Surrogate-model predictions for real and hypothetical materials.

Within ML-r2SCAN+rVV10, CaSbS2Br [Pnma] is found to have a mean lattice thermal conductivity with one isotope of each element at 300 K by the Boltzmann equation in r2SCAN of 1.29 W/(m K). Within ML-r2SCAN, a dilute La dopant in bct indium is found to have a heat of solution from its element of -1.88 eV. Sr6GaFe3Ge3C18N23 [Cm] was studied in ML-r2SCAN and HSE06, where its static dielectric constant equals 8.2. LiYSc2Te4 [I4/mmm] was studied in ML-r2SCAN+rVV10, where its estimated band gap equals 0.00 eV. Within ML-HSE06 on a learned potential's paths, Mg vacancy (v_Mg) diffusion in magnesium orthogermanate [Pnma] (ion charge: 2, path: the easiest) is found to have a migration barrier of 0.77 eV. the Li (110)/CuAl2-type Ta2Si (101) interface was studied in ML-r2SCAN+rVV10 (remark: this method failed a lab check), where its work of separation equals 2.24 J/m². Within ML-r2SCAN and HSE06, CuTaO3F [P-1] is found to have a static dielectric constant of 10.9. the La0.5Y0.5ScO3/KNbO3 heterojunction on LaInO3(001) was studied in an ML model of a dielectric-dependent hybrid + SOC (remark: this method failed a lab check), where its hole barrier from the first layer into the second equals -0.33 eV. P-3m1 SrMg2Bi2(0001) on P-43m Cu3VS4(100) was studied in ML-r2SCAN+rVV10 with HSE06 band edges, where its valence offset (film less substrate) equals 2.08 eV. amorphous Te80Si16Zn4 oxide was studied in ML-r2SCAN+rVV10 (remark: a learned potential made the glass), where its formation energy equals -1.38 eV/atom. Within ML-r2SCAN, Ba4Pd3Ga [Pmm2] is found to have a formation energy of -0.53 eV/atom. Within ML-r2SCAN+rVV10, Mo2C (111)/ZnIn2Te4 (100) (remark: this method failed a lab check) is found to have a work of separation of 2.03 J/m².